| formula | method | electron barrier [eV] |
|---|---|---|
| Cd(0001) on Si₂N₂O(110) | ML-r²SCAN+rVV10 with HSE06 band edges | 4.12 |
| Cr(110) on SrO-ended SrTiO3(001) (cubic perovskite structure) | ML-r²SCAN+rVV10 with HSE06 band edges | 0.27 |
| Pt(001) on MgO(001) | ML-r²SCAN+rVV10 with HSE06 band edges | 4.21 |
| Al(111) on LiF(110) (rock salt structure) | ML-r²SCAN+rVV10 with HSE06 band edges | 4.75 |
| Ga(010) on PbWO₄(101) | ML-r²SCAN+rVV10 with HSE06 band edges | 1.80 |
| Cu₃Au(111) on baddeleyite-structured ZrO₂(1̄11) | ML-r²SCAN+rVV10 with HSE06 band edges | 1.62 |
| Au(001) on SrO(110) | ML-r²SCAN+rVV10 with HSE06 band edges | 2.43 |
| Zn(0001) on PbWO₄(001) | ML-r²SCAN+rVV10 with HSE06 band edges | 1.03 |
| Ir(001) on SnO(001) | ML-r²SCAN+rVV10 with HSE06 band edges | 0.08 |
| Ni(111) on CeO2(110) (fluorite structure) | ML-r²SCAN+rVV10 with HSE06 band edges | 0.90 |
| Cu(111) on CaMoO4(112) (scheelite structure) | ML-r²SCAN+rVV10 with HSE06 band edges | 0.74 |
| Mo(110) on YAlO₃(010) | ML-r²SCAN+rVV10 with HSE06 band edges | 3.52 |